| Crystal | Space group | Method | Effective mass of electrons [mₑ] |
|---|---|---|---|
| SrIn2P2 | P21/m | ML-r2SCAN+rVV10 | 0.25 |
| Cs2B12F12·2H2O | P21/c | ML-DFT (r2SCAN) | 1.3 |
| Cs7Cr14MoOs7O45 | P-1 | ML-r2SCAN+U | 12 |
| La3Si2Bi3Pd2S14 | P213 | ML-DFT (r2SCAN) | 3 |
| YBeAgSeS2 | P63mc | ML-r2SCAN+rVV10 | 0.9 |
| Ca4Ti3Ni2O12 | P21/c | ML-DFT (r2SCAN) | 1.7 |
| barium chlorate | I-42m | ML-DFT (r2SCAN) | 2.7 |
| Rb2InTeS2 | C2/m | ML-r2SCAN+rVV10 | 0.6 |
| AgPb4O4F | P4/n | ML-r2SCAN+rVV10 | 0.7 |
| Ra2YNpVCuO8 | P21 | ML-r2SCAN+U | 10 |
| Li2CrPt(PO4)2(OH)2 | P-1 | ML-r2SCAN+U | 5 |
| NaSrPS4 | P212121 | ML-r2SCAN+rVV10 | 1.1 |
| SrMgTe2 | Pmc21 | ML-r2SCAN+rVV10 | 0.4 |
| ReLiF3 | P-1 | ML-r2SCAN+rVV10 | 12 |
| C7H9Cl3GaN | P-1 | ML-r2SCAN+rVV10 | 7 |
| aluminum oxyiodide | Pmmn | ML-r2SCAN+rVV10 | 0.5 |